compound & space group & functional & sunlight absorbed by an opaque piece [%] \\
\hline
Pd2ScGa & Fm-3m & ML-r²SCAN & 37.8 \\
LaY3Ag2 & P4/mmm & ML-r²SCAN & 37.9 \\
Li2CrCoIr2Al2 & P-4m2 & ML-r²SCAN & 44.8 \\
NiY$_{8}$N$_{3}$S$_{4}$ & R$\bar{3}$m & ML-r²SCAN & 58.2 \\
LaIrC2 & Amm2 & ML-r²SCAN & 58.9 \\
Hf2Ni7 & C2/m & ML-r²SCAN & 36.2 \\
In$_{3}$Ni$_{2}$La$_{7}$ & Cmmm & ML-r²SCAN & 40.7 \\
Sn$_{12}$Rh$_{4}$La & Im$\bar{3}$ & ML-r²SCAN & 40.9 \\
In$_{3}$PtCa$_{2}$ & Fmmm & ML-r²SCAN & 38.8 \\
Ba5ZnGa6 & Cmm2 & ML-r²SCAN & 48.5 \\
Al$_{2}$MnV & P4/mmm & ML-r²SCAN & 44.4 \\
In$_{3}$Ti$_{2}$Zr$_{12}$Mg$_{4}$Hf$_{6}$ & Fmmm & ML-r²SCAN & 38.9 \\
Rh$_{3}$Nb$_{5}$ & P6$_{3}$/mcm & ML-r²SCAN & 34.4 \\
OsLa & Pm$\bar{3}$m & ML-r²SCAN & 38.6 \\
Nb$_{4}$CuS$_{8}$ & I2$_{1}$2$_{1}$2$_{1}$ & ML-r²SCAN & 66.1 \\
Ir3ZnIn & Cmcm & ML-r²SCAN & 38.0 \\